At the ML-r2SCAN+rVV10 level, Sr(001) deposited on N-terminated Ta$_{2}$N(11$\bar{2}$1) (ε-Fe2N structure) (remark: this method failed a lab check) shows a work of separation W$_{sep}$ of 1.51 J/m².
At the ML-r2SCAN+rVV10 level, amorphous Sb24Si6Te63Se7 (remark: a learned potential made the glass) shows an elastic modulus of 19.4 GPa.